LiErHg2 (Fm-3m, No. 225) by ML-r2SCAN → electrical resistivity at 300 K 21 μΩ cm
ThTaIn (P-62m, No. 189) by ML-r2SCAN → electrical resistivity at 300 K 74 μΩ cm
Ti2Fe3Sn (P63/mmc, No. 194) by ML-r2SCAN → electrical resistivity at 300 K 52 μΩ cm
ZrCuGe2 (P4/nmm, No. 129) by ML-r2SCAN → electrical resistivity at 300 K 24 μΩ cm